{"formula": "manganese niobate", "sg": "C2/m, #12", "xc": "ML-r2SCAN+U", "effective mass of electrons [m₀]": 2.26}
{"formula": "Tl2CeCu2Se4", "sg": "C2/m", "xc": "ML-r2SCAN+rVV10", "effective mass of electrons [m₀]": 22.8}
{"formula": "AlCd3Ga2AsP2Se3", "sg": "P-1, #2", "xc": "ML-r2SCAN+rVV10", "effective mass of electrons [m₀]": 0.133}
{"formula": "barium calcium phosphide Ba3Ca3P8", "sg": "Fdd2, #43", "xc": "ML-r2SCAN+rVV10", "effective mass of electrons [m₀]": 0.80}